| compound | symmetry | theory | remark | result |
|---|---|---|---|---|
| K2Te(111) covered by Na(110) | - | ML-r2SCAN+rVV10 with HSE06 band edges | this method failed a lab check | n-type Schottky barrier 0.33 eV |
| Ga3Cu2Ca | P6/mmm | ML-r2SCAN | - | elastic shear modulus 52 GPa |